Estimates, from a fitted model

# ML-estimated volume per atom [Å³]; ML-estimated formation enthalpy [eV/atom]
CaUZn₂O₆ (#225), 12.5 -2.75
Rb₄Np₂U₅Se₁₇, 29 -1.56
CsNpNb₃P₂S₁₁, 24 -1.13
Rb₄U₅O₁₇, 17.4 -3.09
USn₂Pd (#129), 23 -0.52
In₂ThBr₆ (#128), 33 -1.42
Ba₂Ge₂NpCS₁₀, 25 -1.22
BaUP4N6O5, 13.5 -1.83
PaBr3, 32 -1.78
K₃U₃Ag₂C₅O₁₉, 14.1 -2.20
LiULaGeO₆, 13.0 -3.07
Rb₃PuCuF₉, 16.9 -3.14
NpPt₂, 18.7 -0.88
Th4CdPd, 28 -0.36